Estimates for ideal, clean interfaces

Within surrogate r2SCAN+rVV10, P63/mmc WB2(0001) on Pm-3m CoGa(111) is found to have a work of separation of 5.03 J m-2.
Within surrogate r2SCAN+rVV10, Ni(001) in contact with Ni₂Si(210) (Co2Si structure) (remark: this method has passed no lab check, and failed one on pairs that react) is found to have a work of separation of 4.3 J m-2.
Within surrogate r2SCAN+rVV10, P6/mmm YCu5(0001) on Pm-3m TbHg(111) is found to have a work of separation of 2.74 J m-2.
Within surrogate r2SCAN+rVV10, tetragonal NbTe₄(110) on orthorhombic Co₂Si(100) is found to have a work of separation of 2.34 J m-2.
Within surrogate r2SCAN+rVV10, orthorhombic ZrSi₂(010) on cubic Ni₃Si(100) is found to have a work of separation of 5.29 J m-2.
Within surrogate r2SCAN+rVV10, Pm-3m ScRh3(100) on Im-3m V(110) is found to have a work of separation of 6.01 J m-2.
cubic CaTe(100) on cubic BaTe(100) was studied in surrogate r2SCAN+rVV10, where its work of separation equals 0.31 J m-2.
hexagonal YCu₅(101̄0) on cubic TiRe(100) was studied in surrogate r2SCAN+rVV10, where its work of separation equals 4.04 J m-2.
Within surrogate r2SCAN+rVV10, TiAl(101) on B2O3(01−11) (trigonal boria structure) (remark: this method failed a lab check: a work of adhesion's change between two substrates) is found to have a work of separation of 0.62 J m-2.
cubic Nb₃Sn(110) on orthorhombic Bi₂GeO₅(100) was studied in surrogate r2SCAN+rVV10 (remark: this method failed a lab check: work of separation), where its work of separation equals 3.66 J m-2.
cubic InTe(110) on monoclinic ZrSe₃(001) was studied in surrogate r2SCAN+rVV10 (remark: this method failed a lab check: work of separation), where its work of separation equals 0.34 J m-2.
cubic HfB₁₂(100) on tetragonal NiSi₃P₄(100) was studied in surrogate r2SCAN+rVV10 (remark: this method failed a lab check: work of separation), where its work of separation equals 2.48 J m-2.
Within surrogate r2SCAN+rVV10, Ga(010) on Mo2C(110) (ζ-Fe2N structure) (remark: this method has passed no lab check, and failed one on pairs that react) is found to have a work of separation of 3.4 J m-2.
Fm-3m Al(100) on Fm-3m DyH2(111) was studied in surrogate r2SCAN+rVV10, where its work of separation equals 1.44 J m-2.
Within surrogate r2SCAN+rVV10, cubic LiBr(100) on cubic BaTe(100) is found to have a work of separation of 0.27 J m-2.
Within surrogate r2SCAN+rVV10, Fm-3m Ca(100) on Pnma SrHfO3(101) (remark: this method failed a lab check: work of separation) is found to have a work of separation of 1.76 J m-2.
Fm-3m NbN(100) on P6/mmm MgB2(10-11) was studied in surrogate r2SCAN+rVV10, where its work of separation equals 1.96 J m-2.
P63/mmc AlTi4N3(0001) on Pbcn W2C(010) was studied in surrogate r2SCAN+rVV10, where its work of separation equals 5.39 J m-2.
Within surrogate r2SCAN+rVV10, cubic MgAu(110) on tetragonal OsAl₂(110) (remark: this method failed a lab check: work of separation) is found to have a work of separation of 2.56 J m-2.
hexagonal Zr(0001) on trigonal SrMg₂N₂(101̄1) was studied in surrogate r2SCAN+rVV10 (remark: this method failed a lab check: work of separation), where its work of separation equals 1.41 J m-2.
Within surrogate r2SCAN+rVV10, cubic LuIr₂(100) on cubic Cs₂ZrCl₆(100) (remark: this method failed a lab check: work of separation) is found to have a work of separation of 0.5 J m-2.
cubic YPd₃(100) on cubic LiAlSi(110) was studied in surrogate r2SCAN+rVV10 (remark: this method failed a lab check: work of separation), where its work of separation equals 3.29 J m-2.
Al(001) on Bi2O3(010) (bismite structure) was studied in surrogate r2SCAN+rVV10 (remark: this method failed a lab check: a work of adhesion's change between two substrates), where its work of separation equals 1.06 J m-2.
tetragonal TaP(101) on cubic Li(111) was studied in surrogate r2SCAN+rVV10, where its work of separation equals 2.67 J m-2.
cubic AuZn(100) on cubic RbHgF₃(110) was studied in surrogate r2SCAN+rVV10 (remark: this method failed a lab check: work of separation), where its work of separation equals 2.15 J m-2.
Within surrogate r2SCAN+rVV10, hexagonal Ti₃AlC₂(0001) on cubic Co(111) is found to have a work of separation of 5.04 J m-2.
hexagonal TiB₂(0001) on tetragonal FeNi(001) was studied in surrogate r2SCAN+rVV10, where its work of separation equals 6.26 J m-2.
Within surrogate r2SCAN+rVV10, Cmcm ScGe2(010) on P31c Ge3N4(10-10) (remark: this method failed a lab check: work of separation) is found to have a work of separation of 2.76 J m-2.
Cmcm Zr3AlN(010) on Fm-3m Au(111) was studied in surrogate r2SCAN+rVV10, where its work of separation equals 3.95 J m-2.
Within surrogate r2SCAN+rVV10, cubic MgAu(100) on cubic YPt₂(111) is found to have a work of separation of 2.96 J m-2.
Within surrogate r2SCAN+rVV10, rhombohedral NaScO₂(101̄4) on orthorhombic Ca₃GeO(121) is found to have a work of separation of 0.62 J m-2.
orthorhombic Ta₅B₆(010) on hexagonal Zn(0001) was studied in surrogate r2SCAN+rVV10, where its work of separation equals 2.65 J m-2.